Estimates from a network trained on simulations for known or invented materials:

Hf3InN2 (space group P63/mmc), (0001) surface plane by an ML model of the study of adsorption in HSE06 (starting from r2SCAN's structures) → Ead of H using HSE06 -1.49 eV
TbNiMg (space group F-43m), (110) surface plane by ML-r²SCAN → r²SCAN adsorption energy of OH -2.25 eV
Co6Fe2In6Zr27Hf3 (space group P-31m), (11-22) surface plane by ML-RPBE → energy of adsorption of CO (GGA-RPBE) -2.73 eV
ZnPt5Si (space group P4/mmm), (001) surface plane by ML-r²SCAN → r²SCAN adsorption energy of OOH 3.23 eV
BiAuPd (space group P63/mmc), (0001) surface plane by ML-RPBE → energy of adsorption of CO (GGA-RPBE) -0.38 eV
SnCdNa2S4 (space group I-4), (100) surface plane by ML-r²SCAN → O adsorption energy (r2SCAN) 1.49 eV
Ag2AuIrS4 (space group Pbam), (201) surface by ML-RPBE → E_ads(Cl) from RPBE -0.15 eV
BaTe5Sn3 (space group Cmcm), (131) surface plane by ML-r²SCAN → r²SCAN adsorption energy of OH -0.07 eV
Rh2Zr2Ge (space group C2/c), (110) surface plane by ML-RPBE → energy of adsorption of CO (GGA-RPBE) -1.73 eV
Fe3Rh4Ge (space group P4/mmm), (100) surface by an ML model of the study of adsorption in HSE06 (starting from r2SCAN's structures) → ΔE_ads(H2O) at the HSE06 level -0.47 eV
W2MnTa4Sr (space group P-1), (100) surface plane by ML-RPBE → energy of adsorption of OH (GGA-RPBE) -1.81 eV
CaMnO3 (space group Cmcm), (130) surface by ML-RPBE → E_ads(C) from RPBE 3.34 eV
Nb2NaO5 (space group Cmc21), (010) surface plane by an ML model of the study of adsorption in HSE06+D4 (starting from r2SCAN's structures) → CH3 adsorption energy (HSE06+D4) 0.68 eV
InHf4Sc (space group Cmmm), (131) surface plane by an ML model of the study of adsorption in HSE06+D4 (starting from r2SCAN's structures) → H2O adsorption energy (HSE06+D4) -1.22 eV
GaRh3As2 (space group P21/m), (001) surface plane by ML-RPBE → E_ads(N) from RPBE 0.72 eV
In2Hg3 (space group P63/mmc), (0001) surface plane by an ML model of the study of adsorption in HSE06 (starting from r2SCAN's structures) → Ead of H using HSE06 0.60 eV